Surrogate-model predictions

When LaCuOS (101) on a PbBr2 (001) substrate is calculated with ML-r2SCAN+rVV10, the separation work is 0.62 J m-2.
When Sb (0001) on a FeAl6 (001) substrate is calculated with ML-r2SCAN+rVV10, the separation work is 0.98 J m-2.
When Pnnm In4Se3(010) on Fm-3m NaBr(110) is calculated with ML-r2SCAN+rVV10, the separation work is 0.29 J m-2.
When SrTiO3 (110) on a cubic Pr2O3 (110) substrate is calculated with ML-r2SCAN+rVV10, the separation work is 1.62 J m-2.
We ran ML-r2SCAN+rVV10 on I41md NbAs(001) on I41/a SrMoO4(001) (remark: this method failed a lab check: work of separation) and found that its separation work is 1.88 J m-2.
When NbRh3 (100) on a WS2 (0001) substrate is calculated with ML-r2SCAN+rVV10 (remark: this method failed a lab check: work of separation), the separation work is 1.67 J m-2.
We ran ML-r2SCAN+rVV10 on P-62m TaN(11-20) on Fd-3m ZnGa2O4(100) (remark: this method failed a lab check: work of separation) and found that its separation work is 1.6 J m-2.
When WN (0001) on a NiGe (001) substrate is calculated with ML-r2SCAN+rVV10, the separation work is 3.84 J m-2.
We ran ML-r2SCAN+rVV10 on InTe (100) on a Mg (10-10) substrate and found that its separation work is 1.04 J m-2.
We ran ML-r2SCAN+rVV10 on Dy (10-10) on a BaSnO3 (110) substrate (remark: this method failed a lab check: work of separation) and found that its separation work is 3.53 J m-2.
We ran ML-r2SCAN+rVV10 on Li3Sb (110) on a Ca2PI (10-14) substrate and found that its separation work is 0.75 J m-2.
We ran ML-r2SCAN+rVV10 on Fd-3m Bi2Ru2O7(100) on Pbca ZnAs(100) (remark: this method failed a lab check: work of separation) and found that its separation work is 1 J m-2.
We ran ML-r2SCAN+rVV10 on CaTi2O4 (001) on a Zr5Te4 (110) substrate and found that its separation work is 0.91 J m-2.
We ran ML-r2SCAN+rVV10 on Ni2In3 (0001) on a ZrSe2 (0001) substrate (remark: this method failed a lab check: work of separation) and found that its separation work is 0.62 J m-2.
When TcP3 (100) on a ZnO (10-10) substrate is calculated with ML-r2SCAN+rVV10, the separation work is 1.47 J m-2.
We ran ML-r2SCAN+rVV10 on Mo3Al2C (100) on a rhombohedral InSe (0001) substrate (remark: this method failed a lab check: work of separation) and found that its separation work is 1.04 J m-2.